Surrogate-model predictions

surrogate r2SCAN+rVV10 predicts that a hexagonal Hf$_{5}$Ge$_{3}$(0001)/hexagonal Ti$_{2}$GaC(0001) stack has a W$_{sep}$ of 3.96 J/m^2.